Machine-learning estimates, not calculations

ML-HSE06 gives Lu on the Ga sublattice adjacent to a single P atom replacing O in β-Ga2O3 a binding energy associated with Lu_Ga(0) + P_O(0) → Lu_Ga–P_O(0) of -0.31 eV.
surrogate r2SCAN predicts that Re on interstitial sites in charge state +3 in AlAs (F-43m) (zinc-blende) has a diffusion barrier of 1.54 eV.
estimated r2SCAN predicts that Cd on interstitial sites in the +2 charge state in Sc2O3 (Ia-3) (bixbyite) has a migration energy of 1.32 eV.
estimated r2SCAN gives I_i in charge state -1 in cubic BN a migration energy of 2.93 eV.
ML-estimated HSE06 gives Mg at a Zr site paired with W on the Zr site in monoclinic ZrO2 (remark: shallow levels aren't counted) a transition level above valence band (+2/0) of 0.98 eV.
ML-HSE06 predicts that the Au_Si-Zn_Si complex in diamond cubic Si (Fd-3m) has a binding energy (positive if they attract) (Fermi level at mid-gap) of 1.61 eV.
ML-predicted HSE06 predicts that Hf on Ce's site next to Zn on Ce's site in fluorite CeO2 has a binding energy (attraction positive) for Hf_Ce(+1) + Zn_Ce(+1) → Hf_Ce–Zn_Ce(+2) of 0.47 eV.
ML-estimated HSE06 gives diffusing Mo interstitials carrying total charge +3 in SiC (F-43m) (3C) a kinetic barrier to long-range diffusion of 2.71 eV.
ML-DFT-HSE06 predicts that interstitial vanadium diffusion in zinc-blende boron arsenide (triply positive) has a migration barrier of 2.5 eV.
ML-estimated HSE06 predicts that aluminum hopping via vacancies in InP (F-43m) (zinc-blende, on In's site, paired with a vacancy of In, charge -3) has a migration barrier of 2.2 eV.
surrogate HSE06 predicts that the Ni_Al-Zr_Al pair in rhombohedral LaAlO3 has a binding energy (positive if they attract) (Ni_Al(+2) + Zr_Al(+1) → Ni_Al–Zr_Al(+3)) of -0.2 eV.
estimated HSE06 gives a complex of La at an In site and a Sc_Ga substitution in InGaZnO4 (P2/m) (an ordered alloy) a E_B (neutral) of 0.04 eV.
ML-HSE06 gives interstitial H directly beside Si on the O sublattice in rutile SnO2 (P42/mnm) a charge-conserving binding energy for Si_O(+2) + H_i(+1) → Si_O–H_i(+3) of -0.09 eV.
ML-estimated r2SCAN predicts that H_Ru–V_Ru pair in Ru (hcp) has a long-range migration barrier of 1.18 eV.
ML-predicted HSE06 gives the nearest-neighbour configuration of the Zn-on-W substitution and Ga on the W sublattice in bulk 2H-WS2 a binding energy for E_F pinned at the conduction band's bottom of -2.04 eV.
ML-HSE06 predicts that substitutional Zn on the Y site immediately neighbouring Fe occupying one Y site in cubic Y2O3 (remark: shallow levels aren't counted) has a transition level above valence band (+2/+1) of 0.62 eV.